Estimated by a model fitted to DFT

crystal	method	remark	work of separation [J/m²]
Sr3SiO (100) covered by Sr2SnS4 (100)	surrogate r2SCAN+rVV10	-	1.52
PbClF (001) covered by CdCN2 (01-12)	surrogate r2SCAN+rVV10	-	0.34
Pnma Pt3Ge2(001) on I4/mmm TiGa3(101)	surrogate r2SCAN+rVV10	-	2.34
Mo2GaC (10-10) covered by Ru2B3 (10-12)	surrogate r2SCAN+rVV10	-	4.28
TaNi2 (110) covered by RuO2 (100)	surrogate r2SCAN+rVV10	-	3.95
Sr3SnO (110) covered by ZrSiS (001)	surrogate r2SCAN+rVV10	-	0.87
Ru (0001)/SrMoO3 (110) interface	surrogate r2SCAN+rVV10	this method has passed no lab check, and failed one on pairs that react	2.3
TmIn3 (111) covered by Hf (0001)	surrogate r2SCAN+rVV10	-	2.96
Fd-3m SrPd2(100) on Fm-3m Rh2P(100)	surrogate r2SCAN+rVV10	-	2.94
Cmcm ZrTe5(010) on Fm-3m Al(110)	surrogate r2SCAN+rVV10	-	0.53
MnTe (0001) covered by Y5Ge3 (0001)	surrogate r2SCAN+rVV10	this method failed a lab check: work of separation	1.74
Rh (111)/Pd2Si (10−11) interface	surrogate r2SCAN+rVV10	this method has passed no lab check, and failed one on pairs that react	3.56
W2B (211) covered by Nb6C5 (11-1)	surrogate r2SCAN+rVV10	-	3.99
BaMg2Sb2 (0001) covered by Ni3Si (110)	surrogate r2SCAN+rVV10	this method failed a lab check: work of separation	2.36
SiSe2 (110) covered by TaB2 (10-11)	surrogate r2SCAN+rVV10	this method failed a lab check: work of separation	0.33
Pb (111) covered by Nb2Se (001)	surrogate r2SCAN+rVV10	-	0.8
V (110)/rutile-structured GeO2 (101) interface	surrogate r2SCAN+rVV10	this method failed a lab check: a work of adhesion's change between two substrates	5.23
Sc2S3 (001) covered by cubic CuI (110)	surrogate r2SCAN+rVV10	-	0.45
orthorhombic BaTiO3 (100) covered by NiAl (110)	surrogate r2SCAN+rVV10	this method failed a lab check: work of separation	1.69
K3Bi (0001) covered by YSb (100)	surrogate r2SCAN+rVV10	this method failed a lab check: work of separation	0.34
P4/mbm Ta3B2(100) on Fm-3m YSe(100)	surrogate r2SCAN+rVV10	-	1.95
KBiS2 (11-20) covered by BaSnF6 (01-12)	surrogate r2SCAN+rVV10	-	0.42
CaSc2O4 (001) covered by LaTe (100)	surrogate r2SCAN+rVV10	this method failed a lab check: work of separation	0.94
SrPd5 (10-10) covered by PtSb (10-10)	surrogate r2SCAN+rVV10	-	2.53